Ce8TeS7 [Fm-3m]
functional: ML-r²SCAN
Drude plasma frequency calculated with r2SCAN: 2.24 eV